Estimated by a model fitted to DFT

m-ZrO2, Na on the Zr site next to Y on the Zr site (NaZr–YZr) by ML-predicted hybrid DFT (HSE06) (remark: shallow levels aren't counted) => transition level ε(-2/-4) measured down from the CBM 3.25 eV